Approximate values from a learned model for possibly hypothetical materials.

With ML-r²SCAN+rVV10, we obtain for C12H8MoN2O4Zn (P2_1/m) (T = 300 K) an isochoric heat capacity of 1.7 MJ/(m³ K).

Calculations on Ca3LaBiS6 (P-1) (T = 300 K) with ML-r²SCAN+rVV10 yield an isochoric heat capacity of 1.6 MJ/(m³ K).

Calculations on CaRh2(P2O7)2 (Imm2) (at 300 K) with ML-r2SCAN yield an isochoric heat capacity of 2.2 MJ/(m³ K).

Calculations on Li4Cu2Te2Se (P-3m1) (T = 300 K) with ML-r2SCAN yield an isochoric heat capacity of 2.0 MJ/(m³ K).